Machine-learning estimates, not calculations

{"formula": "monoclinic ZrO2", "case": "I–Si defect pair (IO–SiZr)", "xc": "surrogate HSE06 hybrid DFT", "association energy for I_O (q = +3) + Si_Zr (q = 0) → (I_O-Si_Zr) (q = +3) (> 0 is attractive) [eV]": 1.77}
{"formula": "zinc-blende GaAs", "sg": "F-43m", "case": "Cd on Ga's site next to Cu on Ga's site", "xc": "estimated HSE06 hybrid DFT", "association energy for neutral defects (> 0 is attractive) [eV]": 0.19}
{"formula": "3C-SiC", "sg": "F-43m, No. 216", "case": "Ba–Cl defect pair (Ba_Si–Cl_i)", "xc": "ML-HSE06 hybrid DFT", "association energy for Ba_Si (q = -1) + Cl_i (q = +1) → (Ba_Si-Cl_i) (q = 0) (> 0 is attractive) [eV]": 1.55}
{"formula": "sapphire (Al2O3)", "case": "N–Ta defect pair (NO–TaAl)", "xc": "ML-predicted HSE06 hybrid DFT", "association energy for N_O (q = +3) + Ta_Al (q = +2) → (N_O-Ta_Al) (q = +5) (> 0 is attractive) [eV]": -2}
{"formula": "monoclinic HfO2", "case": "vacancy–Li defect pair (V_O–Li_i)", "xc": "ML-HSE06 hybrid DFT", "association energy for V_O (q = +2) + Li_i (q = +1) → (V_O-Li_i) (q = +3) (> 0 is attractive) [eV]": -0.17}
{"formula": "quartz (SiO2)", "sg": "P3_221, No. 154", "case": "Br–S defect pair (BrO–SO)", "xc": "surrogate HSE06 hybrid DFT", "association energy for neutral defects (> 0 is attractive) [eV]": 0.46}
{"formula": "C", "sg": "Fd-3m", "case": "Ge on C's site next to Pt on C's site", "xc": "ML-estimated HSE06 hybrid DFT", "association energy for Fermi level at the valence band maximum (> 0 is attractive) [eV]": 0.29}
{"formula": "wurtzite GaN", "sg": "P63mc", "case": "La on Ga's site next to Te on N's site", "xc": "ML-estimated HSE06 hybrid DFT", "association energy for Fermi level at the conduction band minimum (> 0 is attractive) [eV]": 0.11}
{"formula": "Si", "case": "N–Ni defect pair (N_i–Ni_i)", "xc": "ML-HSE06 hybrid DFT", "association energy for N_i (q = +1) + Ni_i (q = 0) → (N_i-Ni_i) (q = +1) (> 0 is attractive) [eV]": 0.76}
{"formula": "HfZrO4", "sg": "Pc", "case": "Li on Hf's site next to a vacancy of Zr, an ordered alloy", "xc": "ML-HSE06 hybrid DFT", "association energy for Li_Hf (q = -1) + V_Zr (q = -1) → (Li_Hf-V_Zr) (q = -2) (> 0 is attractive) [eV]": 1.35}
{"formula": "AlN", "case": "As–Mn defect pair (AsN–MnAl)", "xc": "surrogate HSE06 hybrid DFT", "association energy for neutral defects (> 0 is attractive) [eV]": 1.03}
{"formula": "BN", "sg": "F-43m, No. 216", "case": "Fe–O defect pair (Fe_i–O_i)", "xc": "estimated HSE06 hybrid DFT", "association energy for Fermi level in the middle of the gap (> 0 is attractive) [eV]": 1.02}
{"formula": "2H-MoS2", "sg": "P6_3/mmc, No. 194", "case": "Hf–Mg defect pair (HfMo–MgMo)", "xc": "surrogate HSE06 hybrid DFT", "association energy for Hf_Mo (q = -1) + Mg_Mo (q = -1) → (Hf_Mo-Mg_Mo) (q = -2) (> 0 is attractive) [eV]": 0.46}
{"formula": "InGaZnO4", "sg": "P2/m, No. 10", "case": "Hf–P defect pair (HfZn–PGa), chemically ordered alloy", "xc": "estimated HSE06 hybrid DFT", "association energy for neutral defects (> 0 is attractive) [eV]": 0.37}
{"formula": "tetragonal rutile SnO2", "case": "C–N defect pair (C_O–N_i)", "xc": "ML-predicted HSE06 hybrid DFT", "association energy for C_O (q = +2) + N_i (q = -1) → (C_O-N_i) (q = +1) (> 0 is attractive) [eV]": 2.9}
{"formula": "β-Ga2O3", "case": "Ge–Be defect pair (Ge_Ga–Be_i)", "xc": "ML-HSE06 hybrid DFT", "association energy for Ge_Ga (q = +1) + Be_i (q = +2) → (Ge_Ga-Be_i) (q = +3) (> 0 is attractive) [eV]": -0.7}